Surrogate-model predictions

When Li(111)/Dy(10-11) is calculated with ML-estimated r²SCAN+rVV10, the work of separation is 1.35 J/m². When F-43m TiNiSn(100) on Pnma CaH2(001) is calculated with ML-estimated r²SCAN+rVV10, the work of separation is 1.68 J/m². When SrHg(100)/Sr2Nb2O7(010) is calculated with ML-estimated r²SCAN+rVV10 (remark: this method failed a lab check: work of separation), the work of separation is 1.55 J/m². We ran ML-estimated r²SCAN+rVV10 on Zr(0001)/W5Si3(101) and found that its work of separation is 4.39 J/m².